Machine-learning estimates, not calculations

estimated hybrid DFT (HSE06) run on α-quartz SiO2, pair made of an interstitial fluorine atom and an arsenic-for-oxygen substitution (F_i–As_O) (remark: shallow levels aren't counted) finished: (+2/+1) level relative to the valence band maximum = 1.11 eV
surrogate hybrid DFT (HSE06) run on monoclinic HfO2, pair made of an oxygen self-interstitial and a lanthanum-for-hafnium substitution (O_i–La_Hf) finished: pair binding energy (energy cost of separating the pair) for neutral defects = 1.09 eV
ML-hybrid DFT (HSE06) run on β-Ga2O3, interstitial niobium diffusion, q=+5 finished: migration barrier = 1.64 eV
ML-estimated hybrid DFT (HSE06) run on wurtzite ZnO, B on Zn's site next to interstitial Li finished: pair binding energy (energy cost of separating the pair) for B_Zn⁺¹ + Li_i⁺¹ ⇌ (B_Zn–Li_i)⁺² = -0.22 eV
ML-predicted hybrid DFT (HSE06) run on zinc blende GaAs [F-43m], pair made of an interstitial carbon atom and an aluminum-for-gallium substitution (C_i–Al_Ga) finished: pair binding energy (energy cost of separating the pair) for neutral defects = 0.34 eV
estimated hybrid DFT (HSE06) run on ordered Hf0.5Zr0.5O2 [Pc], pair made of an yttrium-for-hafnium substitution and an iodine-for-oxygen substitution (Y_Hf–I_O), an ordered alloy (remark: shallow levels aren't counted) finished: (+2/0) level relative to the valence band maximum = 1.26 eV
estimated hybrid DFT (HSE06) run on bixbyite In2O3, interstitial boron diffusion, q=-1 finished: migration barrier = 2.07 eV
ML-hybrid DFT (HSE06) run on cuprite Cu2O, interstitial iron diffusion, q=+3 finished: migration barrier = 0.64 eV